Properties predicted by machine learning for real and hypothetical materials (not simulated directly)

Compound; Functional; Remark; E_c − E_F at the interface [eV]
β′-TaRu(101)/orthorhombic aluminum tetraoxycarbide (010) Schottky contact; ML-r²SCAN+rVV10 with HSE06 band edges; this method failed a lab check; 1.73
Fm-3m ThSe(100) on Fm-3m MgO(100); ML-r²SCAN+rVV10 with HSE06 band edges; this method failed a lab check; 2.28